Machine-learning estimates, not calculations

zinc blende BAs (F-43m), interstitial Pt diffusion, q = 0 by ML-estimated DFT (r2SCAN) -> migration barrier 1.3 eV